# Values estimated by a neural network for materials that may not exist (not calculations)

Calculations on orthorhombic Ag3P7 (No. 19) (at 300 K) with ML-r²SCAN yield a lattice thermal conductivity in 100 nm grains of 0.59 W/(m K).

Calculations on GaAl3 (Pm-3m) with ML-r²SCAN yield a rms Fermi velocity of 13.8 ×10⁵ m/s.

With ML-r²SCAN+U, we obtain for SnCuTe2O7 (Pnma) a largest atomic moment of 0.70 μB.

With ML-r²SCAN, we obtain for tetragonal In3NiMg4 (No. 92) an interband ε2 (0.75 eV) of 86.

With ML-r²SCAN, we obtain for tetragonal Pt2MgS3 (No. 92) an elastic constant (C11) of 127 GPa.

With ML-r²SCAN+rVV10, we obtain for monoclinic Sn4AgSe2Te (No. 10) an elastic constant (C13) of 48 GPa.

Calculations on rhombohedral VSc12Mg2Br6 (No. 148) with ML-r²SCAN yield a bulk over shear modulus of 1.96.

With ML-r²SCAN + SOC, we obtain for monoclinic CoHfCa2RbS9 (No. 7) a valence spin splitting of 0.85 meV.

With ML-r²SCAN shifted to the HSE06 gap, we obtain for rhombohedral Ca3Li2Si2 (No. 160) a birefringence at 589 nm of 0.34.

Calculations on the point defect Ti(Ta) in hexagonal Ta7BiO19 (No. 188) (in the growth that favours it most) with ML-r²SCAN with HSE06 band edges (remark: further charges may be stable) yield a formation energy with Fermi level at valence band top (charge -1) of 2.60 eV.

Calculations on orthorhombic In4Ir2SrSn (No. 38) with ML-r²SCAN yield a Poisson ratio of 0.325.

With ML-r²SCAN, we obtain for Zn3NiPd2Al3 (P-62m) an elastic constant (C33) of 165 GPa.